Ba₁₅CdTe₈S₈ (C2, no. 5) by ML-HSEsol → estimated band gap 2.5 eV
KCaI₃ (Cmcm, no. 63) by ML-DD-r²SCANH with spin-orbit coupling → estimated band gap 5.8 eV
NaYCd₂S₄ (P3̄m1, no. 164) by ML-HSE06 → estimated band gap 2.9 eV
KTP-type AgTiO(PO₄) by ML-HSE06 → estimated band gap 3.9 eV
InCsHfF₆ (C2, no. 5) by ML-HSE06 → estimated band gap 5.1 eV
K₇P₃ (P6₃/mmc, no. 194) by ML-HSE06 → estimated band gap 0.4 eV
ordered BaNa₁.₅Li₀.₅SnTe₄ (I4̄2m, no. 121) by ML-HSE06 → estimated band gap 1.4 eV
CaBMoOF₆ (I4₁/amd, no. 141) by ML-HSE06 → estimated band gap 4.1 eV
PdBi (P6₃mc, no. 186) by ML-HSE06+D3 → estimated band gap 0.0 eV
Ba₂ScTeO₆ (Fm3̄m, no. 225) by ML-HSE06 → estimated band gap 0.0 eV
Hg3TeS2 (Imm2) by ML-HSE06 → estimated band gap 0.0 eV
Ca₃SiCl₂ (C2/m, no. 12) by ML-HSE06 → estimated band gap 0.9 eV
AgCdSbS₃ (I422, no. 97) by an ML model of an optimally tuned hybrid with spin-orbit coupling → estimated band gap 1.5 eV
Sr₂Ca₂Te₂Se₄S (P2₁2₁2, no. 18) by ML-HSE06 → estimated band gap 0.7 eV
CoSc₇H₁₂ (R3̄, no. 148) by ML-HSE06 → estimated band gap 0.0 eV
Cd₃W(H₂PO₃)₈·4H₂O (P1, no. 1) by ML-HSE06 → estimated band gap 2.1 eV
RbAg3S2 (P-3m1) by ML-HSE06 → estimated band gap 2.6 eV
K₂Ce(PO₃)₆ (P2₁/c, no. 14) by ML-HSE06 → estimated band gap 2.9 eV
Mg5O4(OH)2 (P2/m) by ML-HSE06 → estimated band gap 6.2 eV
Rh4C3 (R-3m) by ML-evGW0 → estimated band gap 0.2 eV
PuBr2Cl6 (C2/c) by ML-HSE06 → estimated band gap 1.7 eV
Y₄Zn₂S (C2/m, no. 12) by ML-HSE06 → estimated band gap 0.0 eV
LiAlSeS (Pmm2, no. 25) by ML-DD-RSH-CAM with spin-orbit coupling → estimated band gap 4.0 eV
C11H12Pd2O4Mo (P-1) by ML-HSE06 → estimated band gap 3.2 eV
Ta₅Mo₄S₃₀ (P3, no. 143) by ML-HSE06+D3 → estimated band gap 1.0 eV
Au₆GaSb₂ (C2/m, no. 12) by ML-HSE06 → estimated band gap 0.0 eV
La4NiSi5O18 (Pm) by ML-HSE06 → estimated band gap 1.9 eV
Mg₇Be₈GaS₁₆ (P2, no. 3) by ML-HSE06 → estimated band gap 1.5 eV
ZnNiVO₄ (C222₁, no. 20) by ML-HSE06 → estimated band gap 2.8 eV
FrCaAsO₄ (P2₁/m, no. 11) by ML-HSE06 → estimated band gap 5.5 eV
CdPa2PuO8 (I-4m2) by ML-HSEsol → estimated band gap 3.0 eV
BaGd₂Se₄ (Pnma, no. 62) by ML-DD-RSH-CAM with spin-orbit coupling → estimated band gap 2.5 eV